crystal; space group; system; theory; remark; result
Hf2 Zn1 Zr1; P4mm; -; ML-r²SCAN; -; predicted band gap 0.00 eV
BaScSn; P4/nmm; -; ML-r²SCAN; -; heat of formation -0.68 eV/atom
Al₀.₅₆₂₅Ga₀.₄₃₇₅As–AlAs heterointerface, pseudomorphic on Al₀.₃₁₂₅Ga₀.₆₈₇₅Sb(110); -; -; ML-HSE06+SOC; this method failed a lab check; band offset VBM(Al₀.₅₆₂₅Ga₀.₄₃₇₅As) − VBM(AlAs) 0.23 eV
Ag2HfTe3; Imm2; Ag and Hf on each other's sites, charge: 0; ML-r²SCAN+rVV10; -; formation energy of a close antisite pair 1.48 eV
Cmcm TiSi2(021) on C2/c ZnSiO3(100); -; -; ML-r²SCAN+rVV10 with HSE06 band edges; this method failed a lab check; Schottky barrier height for electrons 1.72 eV
Ba1 Ca2 Mg1 O4; R3; -; ML-r²SCAN+rVV10; -; CBM effective mass 0.68 m₀
Al1 Br6 Lu1; R3̄; at 300 K; ML-r²SCAN+U; -; kL (no isotope scattering) 1.13 W/mK
La2 O6 Te1; R3; -; ML-r²SCAN; -; valence-band hole effective mass 5.6 m₀
ZrGa₂–Ga₂AsSb(001) interface; -; -; ML-r²SCAN; -; interfacial energy γ 0.75 J/m²
tetragonal BaWO₄(001)/columbite CaNb₂O₆(010); -; -; ML-r²SCAN+rVV10; this method failed a lab check; ideal work of separation (W_sep) 1.34 J/m²
amorphous GeSbTeS (atomic ratio Ge:Sb:Te:S = 48:11:27:14); -; -; an ML model of a learned potential; -; density 5.00 g/cc
bilayer Ni(SeH)₂; -; -; ML-r²SCAN+rVV10; this method failed a lab check; work of adhesion (Wad) 0.417 J/m²
Co1 Re2 W1; P6̄m2; -; ML-r²SCAN; -; heat of formation 0.11 eV/atom
Na3 S6 Sc1 Y2; C2/m; S on the Sc site; ML-r²SCAN with HSE06 band edges; further charges may be stable; transition level ε(0/-) measured from the VBM 1.48 eV
IrAsS4; C2/m; -; ML-r²SCAN+rVV10; without LO-TO splitting; highest phonon wavenumber at q = 0 (without LO–TO splitting) 384 1/cm
Ag4 N3 Pd9 Sn24; Amm2; -; ML-r²SCAN; -; plasma frequency 3.33 eV
Be₃Pt/a-HfO₂ interface; -; -; ML-r²SCAN; a learned potential made the glass; work of separation with slabs frozen at the interface geometry 3.46 J/m²
technetium in copper at 550 K; -; -; ML-r²SCAN; -; grain-boundary segregation free energy ΔG_seg -0.30 eV
Sc8Cr3In4ReC4; P-4m2; -; ML-r²SCAN; -; heat of formation -0.49 eV/atom
1T-PdTe₂(0001)/trigonal BaMg₂Sb₂(0001); -; -; ML-r²SCAN+rVV10; this method failed a lab check; ideal work of separation (W_sep) 0.64 J/m²
Cd3 Cr12 Ga2 S24; I4̄m2; at 300 K; ML-r²SCAN; -; kL (no isotope scattering) 10.8 W/mK
Sb on diamond(001); -; -; ML-r²SCAN; -; interfacial energy γ 4.17 J/m²
Lu2Cu2Sn; P4/mbm; (201) surface; an ML model of the study of adsorption in HSE06 (starting from r²SCAN's structures); -; Ead of N using HSE06 -1.26 eV
Ca7 Li6 S6 Se12 Sn5; P1̄; -; ML-r²SCAN; -; optical dielectric constant calculated with r2SCAN 5.76